These calculated values have been blurred a little, so none is exact

m-hafnia, complex formed by In at the Hf position and an interstitial Li atom / approximate hybrid DFT (HSE06) (remark: some electrons of In_Hf–Li_i(-2) may be the host's own; some electrons of Li_i(-1) may be the host's own) / pair binding energy (($\mathrm{In_{Hf}}$-$\mathrm{Li_{i}}$)′′ from $\mathrm{In_{Hf}}$′ + $\mathrm{Li_{i}}$′, positive = bound): 0.77 eV
4H-silicon carbide, complex formed by S at the C position and a vacancy on the C sublattice / approximate hybrid DFT (HSE06) / ε(3+/2+) − E$_v$: 0.48 eV